Rough figures, taken from calculations and perturbed at random

Q: What does approximate DFT-HSE06 give for the $\mathrm{Sn_{Ge}}$–$\mathrm{H_{i}}$ center in zinc-blende SiGe in F-43m, No. 216 (ordered alloy phase) (remark: Sn_Ge(0) can rearrange into a lower defect)?
A: The pair binding energy (E$_F$ at midgap, energy cost of separating the pair) is -0.2 eV.

Task: estimate the approximate DFT-HSE06 result for the $\mathrm{Be_{Al}}$–$\mathrm{Si_{Al}}$ center in wurtzite AlN.
Answer: pair binding energy ($\mathrm{Be_{Al}}^{-}$ + $\mathrm{Si_{Al}}^{+}$ ⇌ ($\mathrm{Be_{Al}}$–$\mathrm{Si_{Al}}$)$^{0}$, energy cost of separating the pair) 0.17 eV

Task: estimate the approximate DFT-HSE06 result for the $\mathrm{Mg_{Hf}}$–$\mathrm{Ti_{Hf}}$ center in o-HfO$_2$ in Pca2$_1$, No. 29.
Answer: pair binding energy ($\mathrm{Mg_{Hf}}^{2-}$ + $\mathrm{Ti_{Hf}}^{-}$ ⇌ ($\mathrm{Mg_{Hf}}$–$\mathrm{Ti_{Hf}}$)$^{3-}$, energy cost of separating the pair) -0.24 eV

Q: What does approximate DFT-HSE06 give for the $\mathrm{Mg_{In}}$–$\mathrm{Ti_{In}}$ center in cubic In$_2$O$_3$ (remark: the host may rearrange around Mg_In–Ti_In(+2); the host may rearrange around Mg_In(+1))?
A: The pair binding energy ($\mathrm{Mg_{In}}^{+}$ + $\mathrm{Ti_{In}}^{+}$ ⇌ ($\mathrm{Mg_{In}}$–$\mathrm{Ti_{In}}$)$^{2+}$, energy cost of separating the pair) is 0.26 eV.

Task: estimate the approximate DFT-HSE06 result for the $\mathrm{Ga_{Sn}}$–$\mathrm{Sb_{Sn}}$ center in rutile SnO$_2$ in P4$_2$/mnm, No. 136.
Answer: pair binding energy (E$_F$ at the VBM, energy cost of separating the pair) 0.09 eV

Task: estimate the approximate DFT-HSE06 result for the $\mathrm{H_{i}}$–$\mathrm{H_{i}}$ center in MgO in Fm-3m, No. 225.
Answer: pair binding energy ($\mathrm{H_{i}}^{-}$ + $\mathrm{H_{i}}^{-}$ ⇌ ($\mathrm{H_{i}}$–$\mathrm{H_{i}}$)$^{2-}$, energy cost of separating the pair) -0.04 eV

Task: estimate the approximate DFT-HSE06 result for the $\mathrm{Cd_{Ga}}$–$\mathrm{Zn_{Ga}}$ center in wurtzite GaN in P6$_3$mc, No. 186.
Answer: pair binding energy (E$_F$ at the VBM, energy cost of separating the pair) 0.52 eV

Task: estimate the approximate DFT-HSE06 result for P on Si's site next to a vacancy of Si in ZrSiO4 in I41/amd (remark: P_Si–v_Si(+1) can rearrange into a lower defect; the host may rearrange around P_Si–v_Si(+1); P_Si–v_Si can rearrange into a lower defect; v_Si(0) can rearrange into a lower defect; the host may rearrange around v_Si(0); v_Si can rearrange into a lower defect).
Answer: pair binding energy ($\mathrm{P_{Si}}^{+}$ + $\mathrm{V_{Si}}^{0}$ ⇌ ($\mathrm{P_{Si}}$–$\mathrm{V_{Si}}$)$^{+}$, energy cost of separating the pair) -0.2 eV

Task: estimate the approximate DFT-HSE06 result for the $\mathrm{Cd_{In}}$–$\mathrm{N_{P}}$ center in zinc-blende InP.
Answer: pair binding energy (E$_F$ at the VBM, energy cost of separating the pair) -0.13 eV

Task: estimate the approximate DFT-HSE06 result for the $\mathrm{S_{O}}$–$\mathrm{V_{O}}$ center in alpha-quartz SiO$_2$ in P3$_2$21, No. 154.
Answer: pair binding energy (neutral defects, energy cost of separating the pair) 0.66 eV

Task: estimate the approximate DFT-HSE06 result for the $\mathrm{B_{C}}$–$\mathrm{O_{C}}$ center in cubic diamond (C).
Answer: pair binding energy ($\mathrm{B_{C}}^{-}$ + $\mathrm{O_{C}}^{+}$ ⇌ ($\mathrm{B_{C}}$–$\mathrm{O_{C}}$)$^{0}$, energy cost of separating the pair) 2.9 eV

Q: What does approximate DFT-HSE06 give for the $\mathrm{C_{Al}}$–$\mathrm{Ge_{Al}}$ center in α-Al$_2$O$_3$ in R-3c, No. 167 (remark: C_Al–Ge_Al(-2) has rearranged away from the named sites; the host may rearrange around C_Al–Ge_Al(-2))?
A: The pair binding energy ($\mathrm{C_{Al}}^{-}$ + $\mathrm{Ge_{Al}}^{-}$ ⇌ ($\mathrm{C_{Al}}$–$\mathrm{Ge_{Al}}$)$^{2-}$, energy cost of separating the pair) is 1.94 eV.

Q: What does approximate DFT-HSE06 give for the $\mathrm{La_{Zr}}$–$\mathrm{Y_{Zr}}$ center in ZrHfO$_4$ in Pc, No. 7 (ordered alloy phase)?
A: The pair binding energy (E$_F$ at midgap, energy cost of separating the pair) is -0.2 eV.

Q: What does approximate DFT-HSE06 give for the $\mathrm{Te_{Sb}}$–$\mathrm{Zn_{Ga}}$ center in zinc-blende GaSb?
A: The pair binding energy ($\mathrm{Te_{Sb}}^{+}$ + $\mathrm{Zn_{Ga}}^{-}$ ⇌ ($\mathrm{Te_{Sb}}$–$\mathrm{Zn_{Ga}}$)$^{0}$, energy cost of separating the pair) is 0.09 eV.

Q: What does approximate DFT-HSE06 give for the $\mathrm{Sn_{In}}$–$\mathrm{V_{In}}$ center in ZnGaInO$_4$ in P2/m, No. 10 (ordered alloy phase) (remark: Sn_In–v_In(+2) can rearrange into a lower defect; the host may rearrange around Sn_In–v_In(+2); a lower state of Sn_In–v_In(+2) may be missing; the host may rearrange around v_In(0))?
A: The pair binding energy (E$_F$ at the VBM, energy cost of separating the pair) is 0.97 eV.

Task: estimate the approximate DFT-HSE06 result for S on O's site next to Sn on Zn's site in wurtzite ZnO in P63mc.
Answer: pair binding energy ($\mathrm{S_{O}}^{0}$ + $\mathrm{Sn_{Zn}}^{+}$ + e⁻ ⇌ ($\mathrm{S_{O}}$–$\mathrm{Sn_{Zn}}$)$^{0}$, energy cost of separating the pair) 0.35 eV

Q: What does approximate DFT-HSE06 give for the complex formed by a substitutional vanadium impurity at the Si site and interstitial C in 4H-SiC?
A: The pair binding energy ($\mathrm{vanadium_{Si}}^{+}$ + $\mathrm{C_{i}}^{2+}$ ⇌ ($\mathrm{vanadium_{Si}}$–$\mathrm{C_{i}}$)$^{3+}$, energy cost of separating the pair) is 1.01 eV.

Q: What does approximate DFT-HSE06 give for the $\mathrm{C_{As}}$–$\mathrm{Cu_{Ga}}$ center in zinc-blende GaAs in F-43m, No. 216?
A: The pair binding energy ($\mathrm{C_{As}}^{-}$ + $\mathrm{Cu_{Ga}}^{2-}$ ⇌ ($\mathrm{C_{As}}$–$\mathrm{Cu_{Ga}}$)$^{3-}$, energy cost of separating the pair) is -0.47 eV.

Task: estimate the approximate DFT-HSE06 result for the $\mathrm{C_{O}}$–$\mathrm{Y_{Zr}}$ center in baddeleyite (ZrO$_2$).
Answer: pair binding energy ($\mathrm{C_{O}}^{2-}$ + $\mathrm{Y_{Zr}}^{-}$ ⇌ ($\mathrm{C_{O}}$–$\mathrm{Y_{Zr}}$)$^{3-}$, energy cost of separating the pair) -0.7 eV

Q: What does approximate DFT-HSE06 give for the $\mathrm{In_{Zn}}$–$\mathrm{H_{i}}$ center in zinc-blende ZnSe in F-43m, No. 216?
A: The pair binding energy (E$_F$ at the CBM, energy cost of separating the pair) is 0.57 eV.

Q: What does approximate DFT-HSE06 give for the $\mathrm{N_{S}}$–$\mathrm{O_{S}}$ center in molybdenite (MoS$_2$) in P6$_3$/mmc, No. 194 (remark: N_S–O_S(0) has its parts in two layers)?
A: The pair binding energy (neutral defects, energy cost of separating the pair) is 0.17 eV.

Q: What does approximate DFT-HSE06 give for the $\mathrm{Y_{Ti}}$–$\mathrm{Y_{Ti}}$ center in anatase (TiO$_2$)?
A: The pair binding energy (E$_F$ at midgap, energy cost of separating the pair) is -0.27 eV.

Task: estimate the approximate DFT-HSE06 result for the $\mathrm{Bi_{Si}}$–$\mathrm{Sb_{Si}}$ center in c-Si.
Answer: pair binding energy ($\mathrm{Bi_{Si}}^{0}$ + $\mathrm{Sb_{Si}}^{+}$ + e⁻ ⇌ ($\mathrm{Bi_{Si}}$–$\mathrm{Sb_{Si}}$)$^{0}$, energy cost of separating the pair) 0.25 eV

Q: What does approximate DFT-HSE06 give for the $\mathrm{Mg_{B}}$–$\mathrm{S_{N}}$ center in BN in F-43m, No. 216?
A: The pair binding energy ($\mathrm{Mg_{B}}^{-}$ + $\mathrm{S_{N}}^{+}$ ⇌ ($\mathrm{Mg_{B}}$–$\mathrm{S_{N}}$)$^{0}$, energy cost of separating the pair) is 0.35 eV.

Task: estimate the approximate DFT-HSE06 result for interstitial H next to interstitial H in alpha-quartz GeO2 in P3121 (remark: the host may rearrange around H_i(-1)).
Answer: pair binding energy (E$_F$ at the CBM, energy cost of separating the pair) 0.31 eV

Task: estimate the approximate DFT-HSE06 result for Ta on W's site next to interstitial H in 2H-WSe2 in P63/mmc.
Answer: pair binding energy (E$_F$ at the CBM, energy cost of separating the pair) 0.76 eV

Q: What does approximate DFT-HSE06 give for Mg on Ti's site next to Mg on Ti's site in tetragonal SrTiO3 in I4/mcm (remark: sensitive to the host's soft mode; the perfect host can distort, which the reference lacks; the host may rearrange around Mg_Ti–Mg_Ti(0); the host may rearrange around Mg_Ti(0))?
A: The pair binding energy (neutral defects, energy cost of separating the pair) is -0.03 eV.

Task: estimate the approximate DFT-HSE06 result for the $\mathrm{Si_{Ge}}$–$\mathrm{H_{i}}$ center in diamond-cubic Ge in Fd-3m, No. 227.
Answer: pair binding energy ($\mathrm{Si_{Ge}}^{0}$ + $\mathrm{H_{i}}^{-}$ ⇌ ($\mathrm{Si_{Ge}}$–$\mathrm{H_{i}}$)$^{-}$, energy cost of separating the pair) 0.43 eV

Q: What does approximate DFT-HSE06 give for the $\mathrm{N_{O}}$–$\mathrm{P_{Si}}$ center in hafnon (HfSiO$_4$) (remark: N_O–P_Si(+6) may not be converged; the host may rearrange around N_O–P_Si(+6); N_O(+5) may not be converged; the host may rearrange around N_O(+5))?
A: The pair binding energy ($\mathrm{N_{O}}^{5+}$ + $\mathrm{P_{Si}}^{+}$ ⇌ ($\mathrm{N_{O}}$–$\mathrm{P_{Si}}$)$^{6+}$, energy cost of separating the pair) is -1.04 eV.

Task: estimate the approximate DFT-HSE06 result for the $\mathrm{Al_{Y}}$–$\mathrm{O_{i}}$ center in cubic Y$_2$O$_3$.
Answer: pair binding energy (E$_F$ at the CBM, energy cost of separating the pair) -0.08 eV

Task: estimate the approximate DFT-HSE06 result for the $\mathrm{B_{Si}}$–$\mathrm{C_{Si}}$ center in beta-Si$_3$N$_4$ in P6$_3$/m, No. 176.
Answer: pair binding energy ($\mathrm{B_{Si}}^{0}$ + $\mathrm{C_{Si}}^{0}$ ⇌ ($\mathrm{B_{Si}}$–$\mathrm{C_{Si}}$)$^{0}$, energy cost of separating the pair) 0.88 eV

Task: estimate the approximate DFT-HSE06 result for the $\mathrm{Si_{La}}$–$\mathrm{H_{i}}$ center in hexagonal La$_2$O$_3$ in P-3m1, No. 164.
Answer: pair binding energy (neutral defects, energy cost of separating the pair) 3.89 eV